Estimates for ideal, clean interfaces

ML-predicted r2SCAN+rVV10 gives a film of trigonal Tm₂O₂S(011̄1) on cubic pyrochlore Ca₂Ta₂O₇(100) a work of separation of 1.12 J m-2.

ML-predicted r2SCAN+rVV10 predicts that a film of cubic KBr(100) on rhombohedral CuAlO₂(112̄0) has a work of separation of 0.63 J m-2.

ML-predicted r2SCAN+rVV10 gives a film of face-centered cubic Pd(100) on SiC(100) (F4̄3m) (remark: this method failed a lab check: work of separation) a work of separation of 5.28 J m-2.

ML-predicted r2SCAN+rVV10 gives a film of orthorhombic CaTiO₃(001) on monoclinic LaTaO₄(001) a work of separation of 1.33 J m-2.

ML-predicted r2SCAN+rVV10 predicts that a film of tetragonal FeNi(001) on cubic K₂O(111) (remark: this method failed a lab check: work of separation) has a work of separation of 0.48 J m-2.

ML-predicted r2SCAN+rVV10 predicts that a film of monoclinic Pt₃Si(111̄) on hexagonal YB₂(101̄1) has a work of separation of 3.51 J m-2.

ML-predicted r2SCAN+rVV10 predicts that a film of tetragonal Sn(100) on rhombohedral RbDyO₂(0001) (remark: this method failed a lab check: work of separation) has a work of separation of 0.3 J m-2.

ML-predicted r2SCAN+rVV10 gives the Ru(0001)/HfSiO₄(101) (zircon type) interface (remark: this method failed a lab check: a work of adhesion's change between two substrates) a work of separation of 1.38 J m-2.

ML-predicted r2SCAN+rVV10 predicts that Cmcm BaCu4S3(010) on R-3c Al6Ge5(11-20) has a work of separation of 0.82 J m-2.

ML-predicted r2SCAN+rVV10 gives Cmcm Pd3Te2(010) on Fm-3m HfB12(110) a work of separation of 2.74 J m-2.

ML-predicted r2SCAN+rVV10 predicts that a film of tetragonal AgAlS₂(103) on palmierite-type Ba₃P₂O₈(0001) has a work of separation of 0.52 J m-2.

ML-predicted r2SCAN+rVV10 predicts that a film of orthorhombic TaNi₃(001) on tetragonal RbAlF₄(100) (remark: this method failed a lab check: work of separation) has a work of separation of 0.49 J m-2.

ML-predicted r2SCAN+rVV10 gives a film of tetragonal Nb₃Si₂(100) on rhombohedral perovskite LaCuO₃(011̄2) a work of separation of 5.75 J m-2.

ML-predicted r2SCAN+rVV10 gives a film of tetragonal MnAl(001) on cubic KMgF₃(100) (remark: this method failed a lab check: work of separation) a work of separation of 0.73 J m-2.

ML-predicted r2SCAN+rVV10 predicts that P63mc Ru7B3(11-20) on F-43m ScPdSb(110) (remark: this method failed a lab check: work of separation) has a work of separation of 3.56 J m-2.

ML-predicted r2SCAN+rVV10 predicts that Fm-3m Ca(111) on I41/a HfGeO4(001) (remark: this method failed a lab check: work of separation) has a work of separation of 2.66 J m-2.